Throughout this document, values are a machine-learned model's estimates of what the named functional would produce, not calculations or measurements. Some random noise has been added.

In surrogate r2SCAN, the interface segregation energy (lowest-energy interface site minus semiconductor bulk site) associated with Ru at an interstitial site at an interface site in the WSi2/SiGe(110) stack (remark: an idealized interface) is -2.04 eV.
We report the surrogate r2SCAN interfacial segregation energy (energy at the preferred interface site, taking the semiconductor interior as zero) for Mg on the Si sublattice at the Sc3Si5/SiGe(001) interface (remark: an idealized interface) as -1.8 eV.
System: Nb at an interstitial site at the interface between EuSi2 (ThSi2 type) and Ge(110) (remark: an idealized interface); functional: surrogate r2SCAN; dopant segregation energy (best interface site relative to the semiconductor interior, negative if the interface is preferred): -4.3 eV.
Within the surrogate r2SCAN approximation, the segregation energy per dopant atom for the Bi-on-Si substitution at an interface site in the In/Si(110) stack (remark: an idealized interface) takes the value -1.5 eV.
What does surrogate r2SCAN give for the interfacial segregation energy of the YS/Si(111) interface with a single Cl interstitial (remark: an idealized interface)? -3.9 eV.
